ML-r2SCAN+rVV10 predicts that a-ZrO₂–HfO₂–SiO₂ (74 mol% ZrO₂, 18 mol% HfO₂, 8 mol% SiO₂) (remark: a learned potential made the glass) has an energy of formation from the elements of -3.62 eV atom⁻¹.
ML-r2SCAN+rVV10 gives amorphous B36Ba34Ti30 oxide (remark: a learned potential made the glass) a ρ of 4.09 g cm⁻³.